Estimates, from a fitted model

# ML-estimated bulk modulus [GPa]; ML-estimated melting temperature [K]; ML-estimated formation enthalpy [eV/atom]; ML-estimated volume per atom [Å^3]
As₂Sn (Fd-3m, cubic), 53, 838, -0.07, 23.2
MgS₂O₅, 30, 669, -1.8, 13.83
MgV₃SbO₁₀, 77, 1425, -2.4, 12.90
Ba₃HoCrAsO₁₀, 75, 1631, -2.8, 16.10
Be₀.₇₅Cd₀.₂₅Te, 57, 1435, -0.44, 24.6
Nb2SiNi3, 220, 1839, -0.52, 13.07
Gd1.4Sr0.8Ca0.8Mn1.8Zn0.2O7, 150, 1889, -2.9, 11.97
CaFe₂S₄, 42, 1210, -1.0, 20.1